Note: every value here is a machine-learned estimate of the named method's result; none was calculated or measured. Some random noise has been added.

For a system consisting of Pd(111) in contact with TiN(110) (rock salt structure) across an interface containing 9.1e14 atoms/cm² of H (remark: this method has passed no lab check, and failed one on pairs that react), the estimated r2SCAN+rVV10 work of adhesion (energy per area to part the interface into relaxed surfaces, leaving the impurity where the energy is lower) is about 2.3 J/m².
Question: For an overlayer of Pb(001) on NiSi(011) (MnP structure) with N at 8.1 atoms per nm² at the buried interface (remark: not checked against measurements), what is the relaxed work of adhesion in estimated r2SCAN? Answer: 0.9 J/m².
Note that the estimated r2SCAN+rVV10 work of separation for the interface between Pd(001) and TiN(001) (rock salt structure) containing N at an areal density of 9.8 nm^-2 (remark: this method has passed no lab check, and failed one on pairs that react) is 0.58 J/m².
Note that the estimated r2SCAN relaxed work of separation for the interface between CoAl(110) and B-ended ScB2(0001) (aluminium diboride structure) containing 3.5 O atoms per square nanometre (remark: not checked against measurements) is 2.72 J/m².
In the case of Bi(0001) on Mo-ended rhombohedral MoB2-type MoB2(0001) with a sheet density of 1.2e15 B atoms per cm² where the two meet (remark: not checked against measurements), the relaxed interfacial work of separation from estimated r2SCAN is 1.2 J/m².
With estimated r2SCAN+rVV10, the separation energy per unit area (after relaxation, impurity kept on the side that minimizes the energy) for FeB-type HfSi(111) coated with In(101), with 9.3 Cr atoms per square nanometre at the boundary (remark: this method has passed no lab check, and failed one on pairs that react) is about 2.87 J/m².
The estimated r2SCAN+rVV10 data give the interfacial work of separation (both surfaces relaxed, impurity retained by the one that binds it more strongly) for Sr(001) in contact with ZrC(001) (rock salt structure) across an interface containing 1.4e15 O atoms per square centimetre (remark: this method has passed no lab check, and failed one on pairs that react) as about 1.3 J/m2.
Turning to Ag(001)/tungsten carbide-type TaN(10-10) with B at 1.09 monolayer coverage between film and substrate (remark: not checked against measurements), the estimated r2SCAN work of separation after relaxation amounts to 1.2 J/m2.
For Ta(110)/rhombohedral trifluoride-type AlF3(10-10) with Cr at 6.7 atoms per nm² between film and substrate (remark: not checked against measurements), the impurity-modified work of separation at the estimated r2SCAN level of theory is 0.8 J/m².
Our estimated r2SCAN estimate of the interfacial work of separation for Fe(110) in contact with MnP-type NiGe(011) across an interface containing 3.7e14 F atoms per square centimetre (remark: not checked against measurements) is 2.2 J/m2.
